Surrogate-model predictions

TaSi2(10−11)/Al(001) interface
functional: surrogate r2SCAN+rVV10
remark: this method has passed no lab check, and failed one on pairs that react
work of separation W_sep: 2.63 J/m^2

cubic Au(100)/cubic Co2MnSi(110)
functional: surrogate r2SCAN+rVV10
work of separation W_sep: 2.98 J/m^2

cubic Ni(111)/cubic Pd13Te3(100)
functional: surrogate r2SCAN+rVV10
work of separation W_sep: 3.21 J/m^2

tetragonal CuMnAs(001)/cubic Ir3Ge7(100)
functional: surrogate r2SCAN+rVV10
work of separation W_sep: 2.63 J/m^2

cubic FeNi3(111)/cubic YSb(100)
functional: surrogate r2SCAN+rVV10
work of separation W_sep: 2.48 J/m^2

cubic ZnAl2O4(110)/cubic KF(100)
functional: surrogate r2SCAN+rVV10
work of separation W_sep: 0.63 J/m^2

cubic Nb(111)/trigonal Ta2C(0001)
functional: surrogate r2SCAN+rVV10
work of separation W_sep: 4.35 J/m^2

rhombohedral CsICl2(12-32)/tetragonal La2O2Te(101)
functional: surrogate r2SCAN+rVV10
work of separation W_sep: 0.72 J/m^2

orthorhombic PtGeSe(010)/tetragonal Sr3Ti2O7(001)
functional: surrogate r2SCAN+rVV10
work of separation W_sep: 0.49 J/m^2

cubic CsF(100)/tetragonal XeF2(101)
functional: surrogate r2SCAN+rVV10
work of separation W_sep: 0.27 J/m^2

Pm-3m BaSnO3(100) on Pa-3 PtP2(100)
functional: surrogate r2SCAN+rVV10
work of separation W_sep: 1.42 J/m^2

Cmcm NaAlF4(010) on Cmcm MgTi2O5(001)
functional: surrogate r2SCAN+rVV10
work of separation W_sep: 0.77 J/m^2